The following values are all machine-learning estimates of the named functional's results, rather than calculations or measurements. Some random noise has been added.

In the ML-predicted HSE06 description of a pair of adjacent defects in SiGe, ordered as zinc blende (the real alloy is random) comprising one Mg atom in place of a host Ge atom and a vacancy on the Ge sublattice, the pair binding energy (energy of the isolated neutral defects minus that of the neutral pair) is 2.0 eV.
The table lists the ML-predicted HSE06 association energy (energy released on pairing, with all species neutral) for an interstitial Al atom as a nearest neighbour of the Hf interstitial in SiGe, ordered as zinc blende (the real alloy is random) as about 1.20 eV.
With ML-predicted HSE06, the total association energy (energy released when the vacancy and all dopants come together, all species neutral) for a single Sb3InV defect in silicon is 6.4 eV.
The ML-predicted HSE06 binding energy of the added interstitial for Si (Fd-3m) containing the Cr interstitial attached to a cluster of three Mg substituted next to a vacancy (remark: all defects neutral) is about 2.06 eV.
Evaluating the pair binding energy for substitutional Cl adjacent to C at an interstitial site in silicon (remark: all defects neutral) with ML-predicted HSE06 gives about 2.0 eV.
Estimated pair binding strength (energy by which the neutral pair lies below its separate neutral constituents) for SiGe (F-43m) containing the Ta_Ge substitutional defect and H on the Ge sublattice as nearest neighbours (ML-predicted HSE06): 2.5 eV.
With exchange and correlation described by ML-predicted HSE06, the stepwise interstitial binding energy for the Mo interstitial held at a single P3V defect in germanium (remark: all defects neutral) is 3.6 eV.
The ML-predicted HSE06 neutral binding energy (referenced to the two isolated neutral defects, positive if pairing is favoured) for the S_Ge substitutional defect and interstitial Au on neighbouring sites in germanium is 2.10 eV.
With exchange and correlation described by ML-predicted HSE06, the binding energy (energy released when two neutral defects form a neutral pair) for a complex of the Li interstitial and the S_i defect at nearest-neighbour separation in SiGe (F-43m) is 0.76 eV.
If ML-predicted HSE06 is used for the complex formed when an extra C atom between lattice sites joins the vacancy-dopant cluster N2V in germanium, the resulting trap binding energy (last interstitial only, all species neutral, positive if trapped) is 3.04 eV.
According to ML-predicted HSE06, the binding energy (drop in energy from two distant neutral defects to one neutral pair) for the S_Si substitutional defect directly beside the In_Ge substitutional defect in SiGe equals 2.3 eV.
Next is the Zn2V complex in Si (Fd-3m) with a single Na interstitial attached, where ML-predicted HSE06 puts the interstitial trapping energy (energy before capture minus energy after, neutral charge states throughout) at 2.87 eV.
In this work, the total binding energy (neutral cluster relative to all its separate neutral parts, positive if bound) for a vacant site bordered by three As and one Zn in substitutional positions in Ge at the ML-predicted HSE06 level is 5.56 eV.
In this work, the binding energy (neutral pair relative to its separate neutral parts, positive if bound) for the 1NN complex of Mn at a site normally held by Ge with the Ba-on-Ge substitution in Ge (Fd-3m) at the ML-predicted HSE06 level is about 1.48 eV.
For a system consisting of substitutional Sc on the Si site next to substitutional Bi on the Si site in Si (remark: all defects neutral), the ML-predicted HSE06 pairwise binding energy is about 1.9 eV.
